Estimates for ideal, clean interfaces

estimated r2SCAN+rVV10 gives the SrGa4(112) [I4/mmm]/Cu2GeTe3(010) [Imm2] interface a work per unit area to separate the interface into two free surfaces of 0.89 J/m2.
estimated r2SCAN+rVV10 predicts that the TiAlN2(001) [P4/mmm] [rock salt (100)]/Ca(110) [Fm-3m] interface has a work per unit area to separate the interface into two free surfaces of 0.79 J/m2.
estimated r2SCAN+rVV10 gives P21/m TiS3(001) on Pbcm CaNb2O4(011) a work per unit area to separate the interface into two free surfaces of 1.32 J/m2.
estimated r2SCAN+rVV10 predicts that the MoS2(0001) [P63/mmc]/InP(111)A [F-43m] interface has a work per unit area to separate the interface into two free surfaces of 0.31 J/m2.
estimated r2SCAN+rVV10 predicts that the Cu(001)/HfSiO4(100) interface (remark: this method failed a lab check: a work of adhesion's change between two substrates) has a reversible work per unit area to separate the interface into two free surfaces of 0.92 J/m2.
estimated r2SCAN+rVV10 predicts that I4/mcm Zr2Ni(101) on I-42d CaGeN2(110) (remark: this method failed a lab check: work of separation) has a work per unit area to separate the interface into two free surfaces of 2.93 J/m2.
estimated r2SCAN+rVV10 gives the ThN(100) [Fm-3m]/La2Hf2O7(110) [Fd-3m] interface (remark: this method failed a lab check: work of separation) a work per unit area to separate the interface into two free surfaces of 1.55 J/m2.
estimated r2SCAN+rVV10 gives the Pa(110) [I4/mmm]/TmAu(110) [Pm-3m] interface a work per unit area to separate the interface into two free surfaces of 2.82 J/m2.
estimated r2SCAN+rVV10 predicts that the Cr(110) [Im-3m]/Cu2HgSiTe4(110) [I-42m] interface (remark: this method failed a lab check: work of separation) has a work per unit area to separate the interface into two free surfaces of 2.13 J/m2.
estimated r2SCAN+rVV10 predicts that the ZrH2(101) [I4/mmm]/Cu2CdGeTe4(001) [I-42m] interface (remark: this method failed a lab check: work of separation) has a work per unit area to separate the interface into two free surfaces of 1.15 J/m2.
estimated r2SCAN+rVV10 predicts that the LiCoO2(10-14) [R-3m]/NaCl(100) [Fm-3m] interface has a work per unit area to separate the interface into two free surfaces of 0.45 J/m2.
estimated r2SCAN+rVV10 predicts that the CaMg2As2(10-11) [P-3m1]/Mg2Si(111) [Fm-3m] interface has a work per unit area to separate the interface into two free surfaces of 1.03 J/m2.
estimated r2SCAN+rVV10 predicts that P63/mcm Zr5Si3(10-10) on P63/m Nb3Se4(10-10) has a work per unit area to separate the interface into two free surfaces of 2.23 J/m2.
estimated r2SCAN+rVV10 predicts that the W(110) [Im-3m]/BaO2(001) [I4/mmm] interface (remark: this method failed a lab check: work of separation) has a work per unit area to separate the interface into two free surfaces of 4.4 J/m2.
estimated r2SCAN+rVV10 predicts that I41/amd Sn(110) on R-3m KLuS2(10-14) (remark: this method failed a lab check: work of separation) has a work per unit area to separate the interface into two free surfaces of 0.4 J/m2.
estimated r2SCAN+rVV10 gives the InTe(100) [Fm-3m]/Sr3As4(010) [Fdd2] interface (remark: this method failed a lab check: work of separation) a work per unit area to separate the interface into two free surfaces of 0.64 J/m2.